Formula  Method  Remark  Effective work function [eV]
HfO2 covered by crystalline Ta3Mo  ML-r2SCAN  a learned potential made the glass; this method failed a lab check  3.80